These calculated values have been blurred a little, so none is exact.

Note that the approximate DFT-HSE06 migration energy for two-dimensional diffusion in the (0 0 1) plane for interstitial Hf (Hf_i) diffusion in hexagonal BN (q=+2, unpaired electrons: 2) is about 1.07 eV.
We report the approximate DFT-HSE06 [0 0 1] migration barrier for diffusion of the Mg_Hf-V_Hf complex in polar orthorhombic HfO2 (q=-6) (remark: The guest and the vacancy have formal charges of one sign, so they may repel, and be kept together only by the definition) as 2.68 eV.
As for monolayer WS2 on Cr(110), the work of adhesion W_adh for rigid separation with approximate r2SCAN+rVV10 comes out at about 1.66 J/m2.
Approximate DFT-HSE06 partition energy ΔE (in Si − in Si0.75Ge0.25) for Ga_Ge or Ga_Si at the interface between Si and the Si0.75Ge0.25(001) substrate (1.66×10¹⁴ per cm²) (remark: the alloy is an ordered stand-in): 0.09 eV.
This section concerns 1L-SnS/1L-Cu2WS4, whose conduction band offset ΔE_c (positive if lower in the bottom layer) in approximate r2SCAN+rVV10 with HSE06 band edges is 0.73 eV.
